Surrogate-model predictions

| Crystal | Method | Remark | Work of separation [J/m²] |
|---|---|---|---|
| GeSe(100) with a Gd₂BiO₂(001) overlayer | estimated r2SCAN+rVV10 | this method failed a lab check: work of separation | 1.79 |
| hexagonal ZnS(0001)B with a RaF₂(111) overlayer | estimated r2SCAN+rVV10 | - | 0.91 |